Output of a DFT surrogate for real and hypothetical materials

Q: What does ML-DFT-r2SCAN give for monoclinic Pu₃Ge₂ (100) [P2₁/c]?
A: The WF is 3.17 eV.

Q: What does ML-DFT-r2SCAN give for orthorhombic TlAgTeO₃ (111) [Iba2] (from the bulk band edges)?
A: The E_vac − E_VBM is 5.27 eV.

Task: estimate the ML-DFT-r2SCAN result for amorphous SiC₁.₈₄₈N₀.₁₈₂ (density 2.334 g/cm³) (remark: a learned potential made the glass).
Answer: εs 12.9

Q: What does ML-r2SCAN+rVV10 with HSE06 band edges give for a nickel disilicide (111) contact to ML molybdenum diselenide (remark: this method failed a lab check)?
A: The barrier height ΦBn is 0.70 eV.

Q: What does ML-DFT-r2SCAN give for monoclinic CaSnSiO₅ [C2/c] (remark: without LO-TO splitting)?
A: The highest phonon wavenumber at q = 0 (without LO–TO splitting) is 971 1/cm.

Task: estimate the ML-r2SCAN+rVV10 result for monoclinic SrMn₂ (011) [P2₁/c].
Answer: surface energy 0.76 J m⁻²

Task: estimate the ML model of the study of adsorption in HSE06+D4 (starting from r2SCAN's structures) result for orthorhombic ZnAl₂GeAs₄ (120) [Pmn2₁].
Answer: E_ads(O) from HSE06+D4 0.15 eV

Task: estimate the ML-DFT-r2SCAN result for monoclinic LuZn₆GaN₆ [C2/c] (temperature: 300 K).
Answer: lattice thermal conductivity κ_pure of isotopically pure material 3.01 W/(m K)

Q: What does ML-DFT-r2SCAN give for the interchange of one P atom and one Mo atom in cubic Mo₃PC [Pm3̄m] (charge: 0)?
A: The swap energy ΔE_swap for two nearby atoms is 3.63 eV.

Q: What does ML-DFT-r2SCAN give for VCu9S2N2O4 [C2/m]?
A: The ΔHf is -0.53 eV/atom.

Task: estimate the ML-r2SCAN+rVV10 result for amorphous In77Sn11Mg12 oxide (remark: a learned potential made the glass).
Answer: dens. 6.55 g/cm³

Q: What does ML-r2SCAN with HSE06 band edges give for the Mg_La defect in X1-La₂SiO₅ (in the growth limit that most favours this defect) (remark: further charges may be stable)?
A: The formation energy with the Fermi level at midgap is 0.75 eV.

Q: What does ML-DFT-r2SCAN give for Re3Ca on amorphous HfO2 (remark: a learned potential made the glass; this method failed a lab check)?
A: The effective workfunction Φ_eff is 3.32 eV.

Q: What does ML-DFT-r2SCAN give for NaSr3Mg3(BO3)3F4 [R3m] (at 300 K)?
A: The lattice thermal conductivity κ_pure of isotopically pure material is 1.57 W/(m K).

Q: What does ML-DFT-r2SCAN give for tetragonal NaZnNbO₄ [P4₃22]?
A: The shear modulus μ is 45.8 GPa.

Task: estimate the ML-r2SCAN with hybrid band edges result for amorphous Ta0.6Ge0.4O2.3 on Si (remark: a learned potential made the glass; this method failed a lab check).
Answer: ΔEc (Ta₀.₆Ge₀.₄O₂.₃ relative to Si) 0.93 eV

Q: What does ML-DFT-r2SCAN give for amorphous Ti₂₂.₃Hf₅.₆Nb₃Al₂.₃O₆₆.₈ (remark: a learned potential made the glass)?
A: The εs is 25.8.

Task: estimate the ML-DFT-r2SCAN result for PdGa/4H-SiC(0001̄).
Answer: specific interfacial energy 1.78 J m⁻²

Q: What does ML-r2SCAN+D3 give for amorphous silicon-arsenic-tellurium-selenium (30 at.% Si, 30 at.% As, 17 at.% Te and 23 at.% Se) (remark: a learned potential made the glass)?
A: The predicted band gap excluding tail states is 1.55 eV.

Task: estimate the ML-r2SCAN+rVV10 result for amorphous Si66Al31Co3 oxide (remark: a learned potential made the glass).
Answer: ΔE_form -2.99 eV/atom

Task: estimate the ML-r2SCAN+D3 result for amorphous gallium-silicon-tellurium-sulfur (12 at.% Ga, 11 at.% Si, 8 at.% Te and 69 at.% S) (remark: a learned potential made the glass).
Answer: predicted band gap excluding tail states 1.57 eV

Task: estimate the ML-DFT-r2SCAN result for rhombohedral AlTa₃N₆ [R3] (temperature: 300).
Answer: lattice contribution to the thermal conductivity at 300 K (directional average, single isotope per element, r2SCAN + BTE) 8.4 W/(m K)

Q: What does ML-DFT-r2SCAN give for tetragonal BaAu₂InSn [P4/nmm]?
A: The ΔHf is -0.66 eV/atom.

Task: estimate the ML-r2SCAN+rVV10 with HSE06 band edges result for hexagonal yttrium disilicide (101̄1)/rhombohedral IGZO(112̄0) (remark: this method failed a lab check).
Answer: barrier height ΦBn -0.10 eV